Estimates, from a fitted model

Columns: ML-estimated bulk modulus [GPa]; ML-estimated characteristic Debye temperature [K]
Nb5Eu2O9 191, 463
CaAu2Br8 12.4, 111
Cu2.97Ca0.03N0.98O0.05 114, 313
monoclinic Fe1.33Bi3.67S7 (C2/m) 39.6, 203
Pd0.41Ru0.59 250, 429
orthorhombic KSiSc0.995Cr0.005O4 (Pnma) 99, 574
Bi4Se 42.0, 138
AgRhSe2 79, 185
MnGeO6H6 64, 473
VNa3F8 35.3, 349
ZnSb12Ru4 103, 272
Fe3Al2Ge3O12 177, 606
NdHO2 94, 362
VCrS4 44.2, 332
Ta2Sb3O10 70, 332
Nb2GaB 191, 492
SnLi2C 49.5, 325
CoPd5 186, 302
Zn0.99Be0.01Te 51, 226
Rb2SeBr6 (Fm-3m) 16.1, 138
FeZnSrS3 53, 289
Ho2SnSi4N6 131, 509
HfCaI6 12.7, 116
ClO3SeYb 47.6, 276